Estimates for ideal, clean interfaces

| Crystal | Method | Remark | Work of separation [J/m²] |
|---|---|---|---|
| cubic SrF2(110) covered by bct In(110) | ML-r2SCAN+rVV10 | this method failed a lab check: work of separation | 0.35 |
| R-3m RbErO2(0001) on P-3m1 Nd2O3(01-11) | ML-r2SCAN+rVV10 | - | 0.24 |
| tetragonal Ta2B(101) covered by cubic TmMg(100) | ML-r2SCAN+rVV10 | - | 3.45 |
| Pm-3m AuZn(110) on Pm-3n Cr3Si(100) | ML-r2SCAN+rVV10 | - | 3.03 |
| hexagonal BaAgSb(10-10) covered by monoclinic HfSe3(10-1) | ML-r2SCAN+rVV10 | - | 0.93 |
| tetragonal ScPO4(100) covered by orthorhombic BaPdS2(110) | ML-r2SCAN+rVV10 | - | 0.53 |
| cubic BeSe(110) covered by body-centered cubic K(100) | ML-r2SCAN+rVV10 | this method failed a lab check: work of separation | 0.57 |
| cubic Laves phase YNi2(111) covered by hexagonal Re(0001) | ML-r2SCAN+rVV10 | - | 3.65 |
| rhombohedral Pt2Te3(0001) covered by tetragonal Ir3Si(101) | ML-r2SCAN+rVV10 | - | 1.7 |
| I4/mmm La2BiO2(101) on P6/mmm LaGa2(10-12) | ML-r2SCAN+rVV10 | - | 1.62 |
| tetragonal NbAs(103) covered by tetragonal MnAl(001) | ML-r2SCAN+rVV10 | - | 2.8 |
| Pt(111) on Al-ended Ti3AlC2(0001) (312 MAX structure) | ML-r2SCAN+rVV10 | this method has passed no lab check, and failed one on pairs that react | 4.86 |
| P-3m1 Sc2C(01-11) on Pm-3m LaMg(100) | ML-r2SCAN+rVV10 | - | 1.45 |
| orthorhombic AgCu2PS4(110) covered by tetragonal CsAgO(100) | ML-r2SCAN+rVV10 | - | 0.61 |
| hexagonal YCuO2(10-10) covered by cubic LaSn3(111) | ML-r2SCAN+rVV10 | this method failed a lab check: work of separation | 1.05 |
| B2 PrHg(100) covered by rhombohedral Zr3O(10-11) | ML-r2SCAN+rVV10 | - | 2.62 |